compound  symmetry  case  theory  remark  (+1/0) charge transition level above the VBM [eV]
cadmium arsenate  P2₁/c, no. 14  C_O defect  ML-HSE06  further charges may be stable  3.12
MgSO4  Cmcm  N on O's site  ML-r2SCAN with HSE06 band edges  further charges may be stable  1.09
Ca3Al2P4  C2/c  P vacancy  ML-HSE06  further charges may be stable  1.45
Mg₂BaAs₂  P6̄2m, no. 189  V_As defect  ML-r2SCAN+rVV10 with HSE06 band edges  further charges may be stable  1.60
TiZr₂Se₆  C2/m, no. 12  Hᵢ defect  ML-r2SCAN+rVV10 with HSE06 band edges  further charges may be stable  0.56
AlCd₂AgS₄  I4̄2m, no. 121  Al_Cd defect  ML-HSE06  further charges may be stable  2.47
monoclinic barium disilicate  -  Zn_O defect  ML-r2SCAN with HSE06 band edges  further charges may be stable  3.97
MgGe2O5  Pnma  Ge vacancy  ML-HSE06  further charges may be stable  1.82
scandium oxybromide  Pmmn, no. 59  V_Br defect  ML-r2SCAN+rVV10 with HSE06 band edges  further charges may be stable  3.89
SrLaPSe  R3m  Sr on Se's site  ML-r2SCAN+rVV10 with HSE06 band edges  further charges may be stable  1.29
In2AsP  R3m  interstitial H  ML-DD-RSH-CAM  further charges may be stable  0.87
Al₄SrSe₇  Pmn2₁, no. 31  Se_Al defect  ML-r2SCAN with HSE06 band edges  further charges may be stable  1.07